Estimates, from a fitted model

Columns: ML-estimated highest Γ-point phonon frequency [cm⁻¹]; ML-estimated bulk modulus B [gigapascals]; ML-estimated modulus of elasticity [gigapascals]; ML-estimated thermal conductivity [W/(m K)]; ML-estimated heat of formation [eV/atom]
Ho2In4O9 | 656 165 170 7.4 -2.62
KNdSe₄ | 243 35.8 46 1.17 -1.34
KCl₀.₈F₀.₂ | 187 20.2 26 3.52 -2.35
KGaS2 | 394 31.5 37 2.77 -1.26
Ba₄NiO₁₂Re₂ | 860 116 140 2.09 -2.47
NaSe₂Y | 201 40.9 65 3.12 -1.95
Cs₂KMnO₆Ta₆ | 612 109 140 2.64 -1.77
Ag₃I₀.₃SBr₀.₇ | 288 44.8 30 0.241 -0.23
Au₅Ti | 201 162 120 20.6 -0.20
Mo₃O₂₀Rb₂V₄ [C2/c, #15] | 1062 51 70 1.89 -2.22
Mn5P3S12Cl | 602 41.6 49 1.86 -0.77
As₄Pt₇Sm₃ | 224 146 120 7.1 -0.97
GaO₆ScTe | 763 186 240 9.6 -2.29
GaHSe₂ | 1494 33.0 47 3.70 -0.52
H0.15Li2.85AsO4 | 1166 54 80 3.82 -2.14
Nb₀.₉Fe₀.₁C₀.₉₆₄ | 669 298 430 23.5 -0.59
In0.94Cd0.06Sb | 180 46.6 53 6.0 -0.14
Na₂RhSe₂ | 246 37.4 44 1.68 -0.86
Cs₂Cu₂F₁₂Na₂Os | 627 33.1 39 1.00 -2.41
DyMnAsSe | 235 56 72 3.06 -1.31
C₃Na | 2337 38.9 50 14.2 0.16
Ag₆CuF₁₈PdRh₂ | 587 52 37 0.78 -1.51
NaBr0.19Cl0.81 | 187 24.4 34 3.18 -2.08
Cs₄F₁₂Fe₂LiRb | 539 33.1 39 1.22 -2.93